compound & space group & system & method & remark & (0/+1) level relative to the valence band maximum [eV] \\
\hline
Bi3Ga5O12 & Ia-3d & I on O's site & ML-hybrid DFT (HSE06) & further charges may be stable & 3.36 \\